Rough figures, taken from calculations and perturbed at random

With approximate hybrid DFT (HSE06), we obtain for a nearest-neighbor Ga_Hf–Y_Hf pair in monoclinic HfZrO4 [Pc] (an ordered alloy) (remark: the host may rearrange around Ga_Hf–Y_Hf(+2); the host may rearrange around Ga_Hf(+1); the host may rearrange around Y_Hf(+1)) a complex binding energy (Ga_Hf (q = +1) + Y_Hf (q = +1) → (Ga_Hf-Y_Hf) (q = +2), energy cost of separating the pair) of 0.77 eV. Calculations on a nearest-neighbor Be_Si–Mg_Si pair in 4H-SiC with approximate hybrid DFT (HSE06) yield a complex binding energy (Be_Si (q = -1) + Mg_Si (q = -1) → (Be_Si-Mg_Si) (q = -2), energy cost of separating the pair) of -0.24 eV. Calculations on Ge on Zr's site next to Nb on Zr's site in monoclinic ZrO2 [P21/c] with approximate hybrid DFT (HSE06) yield a complex binding energy (Ge_Zr (q = +1) + Nb_Zr (q = +1) → (Ge_Zr-Nb_Zr) (q = +2), energy cost of separating the pair) of 0 eV.